A fitted model's guesses for possibly hypothetical materials:

Compound  Symmetry  Case  Method  Result
NaDyF4  P3  at 300 K  ML-r2SCAN  lattice thermal conductivity without isotope scattering 2.33 W/m·K
Al₂CaPtO₆  P2₁/c, monoclinic  at 300 K  ML-r2SCAN+U  lattice thermal conductivity without isotope scattering 9.1 W/m·K
Ta₂Nb₂Ag₂O₁₁  R3̄c, rhombohedral  -  ML-r2SCAN  mean κ_lat at 300 K with no phonon–isotope scattering (r2SCAN phonon BTE) 1.74 W/m·K
Mg₁₆Zn₄Te₅S₁₅  C2/c, monoclinic  -  ML-r2SCAN+rVV10  mean κ_lat at 300 K with no phonon–isotope scattering (r2SCAN phonon BTE) 3.5 W/m·K
Ca₂CuIn₃O₈  Cm, monoclinic  at 300 K  ML-r2SCAN  lattice thermal conductivity without isotope scattering 6.7 W/m·K
Se₄O₉  R3̄, rhombohedral  at 300 K  ML-r2SCAN+rVV10  lattice thermal conductivity without isotope scattering 1.40 W/m·K
Cs2Hg2InAlTe6  C2  -  ML-r2SCAN  mean κ_lat at 300 K with no phonon–isotope scattering (r2SCAN phonon BTE) 0.241 W/m·K
K₃BAsP  Cc, monoclinic  -  ML-r2SCAN  mean κ_lat at 300 K with no phonon–isotope scattering (r2SCAN phonon BTE) 0.65 W/m·K
Bi₂Se₂BrCl  Pnma, orthorhombic  at 300 K  ML-r2SCAN+rVV10  lattice thermal conductivity without isotope scattering 0.94 W/m·K
LiAlGe₂P₄  Pc, monoclinic  -  ML-r2SCAN  mean κ_lat at 300 K with no phonon–isotope scattering (r2SCAN phonon BTE) 26.6 W/m·K
LaYTe3  Pnma  at 300 K  ML-r2SCAN+rVV10  lattice thermal conductivity without isotope scattering 1.37 W/m·K
C5H4O4  Cmcm  -  ML-r2SCAN  mean κ_lat at 300 K with no phonon–isotope scattering (r2SCAN phonon BTE) 2.18 W/m·K
Bi3Si2O8Cl  C2/c  at 300 K  ML-r2SCAN  lattice thermal conductivity without isotope scattering 1.33 W/m·K
NaGdYWO₆  P6₃/mmc, hexagonal  at 300 K  ML-r2SCAN  lattice thermal conductivity without isotope scattering 3.8 W/m·K
BaCeTeO₆  P312, trigonal  at 300 K  ML-r2SCAN  lattice thermal conductivity without isotope scattering 3.5 W/m·K
Sr3SnTeO8  P3m1  at 300 K  ML-r2SCAN  lattice thermal conductivity without isotope scattering 2.19 W/m·K